Neural-network predictions for possibly hypothetical materials (not simulated directly)

Compound  Space group  System  Theory  Remark  Result
PbHf$_{x}$Sn$_{1-x}$O$_{3}$ (x = 0.75)/SrTi$_{x}$Ge$_{1-x}$O$_{3}$ (x = 0.75) interface on a (001) Ba$_{0.5}$Pb$_{0.5}$TiO$_{3}$ substrate  -  -  an ML model of a dielectric-dependent hybrid + spin-orbit coupling  this method failed a lab check  hole barrier from the first layer into the second 0.49 eV
ordered Zr$_{0.5}$Ti$_{0.5}$Al  I4/mmm  -  ML-r2SCAN  -  shear modulus 66 GPa
Cr$_{7}$Mo$_{2}$SiV$_{5}$  Amm2  -  ML-r2SCAN  -  shear modulus 104 GPa
ordered Ba$_{1.5}$Sr$_{1.5}$Sb$_{2}$O$_{8}$  P1  O-site Mn  ML-HSE06  further charges may be stable  transition level above valence band (+1/0) 2.87 eV
In0.3125Al0.6875Sb/In0.4375Al0.3125Ga0.25As0.0625Sb0.9375 on InAs(110)  -  -  ML-HSE06 + spin-orbit coupling  this method failed a lab check  hole barrier from the first layer into the second -0.14 eV
Au$_{5}$GeSb$_{2}$Sn  P4/mmm  -  ML-r2SCAN  -  plasma energy in r2SCAN 6.92 eV
(24-1)-oriented N$_{16}$Zr$_{15}$ surface  Cm  -  ML-RPBE  -  adsorption energy of H by RPBE -0.21 eV
Ga (gallium)  P6$_{3}$/mmc  dilute solid solution of molybdenum  ML-r2SCAN  -  heat of solution from its element 0.50 eV